| Compound | Symmetry | Functional | E_form [eV/atom] |
|---|---|---|---|
| YNiSi2 | Cmcm | ML-DFT-r2SCAN | -0.86 |
| Na2Pu3Ti7P2Se13 | I4/mmm | ML-DFT-r2SCAN | -1.47 |
| La12Zr5Sn2Bi14 | P4/mmm | ML-DFT-r2SCAN | -0.96 |
| KCu2S3 | P-3m1 | ML-r2SCAN+rVV10 | -0.52 |